According to ML-HSE06+SOC, the InP/In₀.₁₈₇₅Al₀.₈₁₂₅As₀.₅Sb₀.₅ heterojunction, pseudomorphic on In₀.₁₂₅Al₀.₈₇₅Sb(001) (remark: this method failed a lab check) has a hole barrier from the first layer into the second of -0.3 eV. At the ML-r2SCAN+U level, Al₂VO₄ (aluminum vanadium oxide) (space group #166) shows a predicted band gap of 1.1 eV. At the ML-r2SCAN+rVV10 level, a bilayer of Nb₂MoS₆ (remark: this method failed a lab check) shows a work of separation of 0.37 J/m². According to ML-r²SCAN, the (041) surface of Y3Pt2Si3 (space group Cmcm) has a work function of 3.1 eV. According to ML-r2SCAN with HSE06 band edges, F on O's site in Li3PO4 (space group Pmn21) (remark: further charges may be stable) has a transition level above valence band (+1/0) of 5.1 eV. At the ML-r2SCAN+rVV10 level, a (110) slab of HgAg₂GeTe₃S (space group #8) shows a surface energy of 0.4 J/m². At the ML-r²SCAN level, Ag₅B₃ (silver boride) (space group #140) shows a plasma frequency of 3.4 eV. According to ML-r²SCAN, CdCsAs (cadmium cesium arsenide) (space group #107) has a shear modulus of 11 GPa. At the ML-r²SCAN level, Ba4Al6WO16 (space group I-4) shows an electron effective mass of 0.5 electron masses. At the ML-r²SCAN level, Lu₃GeAsP₂Ru₂ (space group #189) shows a bulk modulus of 137 GPa. At the ML-DD-r2SCANH with spin-orbit coupling level, CdBrCl₂ (space group #2) shows a predicted band gap of 4.2 eV. According to ML-r²SCAN, PdLaPO (space group #129) has a shear modulus of 41 GPa. According to ML-r²SCAN, BMo4Se8 (space group F-43m) has an electron effective mass of 8 electron masses. According to ML-r²SCAN, a (101̄2) slab of Pb₃P₂O₈ (space group #143) has a surface energy of 0.4 J/m². According to ML-r²SCAN, the Sr-Mg-Ga-Zr compound SrMgGa₂Zr₂ (space group #123) has a plasma frequency of 3.1 eV. At the ML-r2SCAN, quasi-harmonic to first order level, Sr2AuIn (space group P4/mmm) shows a mean linear thermal expansion at 300 K by r2SCAN of 20 10⁻⁶/K. According to ML-r²SCAN, a-(SiO₂)₀.₇₃₇(Al₂O₃)₀.₁₁₇(WO₃)₀.₁₄₅ (remark: a learned potential made the glass) has a static dielectric constant of 4.8. According to ML-HSE, KLiHgS₂ (potassium lithium mercury sulfide) (space group #119) has a predicted band gap of 2.0 eV. At the ML-r2SCAN+rVV10 level, monolayer MoSe2 on Ag(111) shows a unrelaxed work of separation of 0.7 J/m². At the ML-r2SCAN+rVV10 level, ML InSe supported on Ti (112̄0) shows a unrelaxed work of separation of 5.7 J/m². According to ML-r²SCAN, the (121) surface of Y5Ti13Bi4Sb4 (space group I4/m) has a work function of 3.6 eV. According to ML-r²SCAN, TaRh₃ on SiGe (001) has an interface energy of -0.2 J/m². According to ML-r²SCAN, the Ca-Fe-Ga compound CaFeGa₄ (space group #63) has a phonon-limited resistivity at 300 K of 43 μΩ cm. According to ML-r²SCAN, C₆H₆I₂N₂O (space group #2) (at 300 K) has an isotopically pure lattice thermal conductivity of 1.2 W/(m K).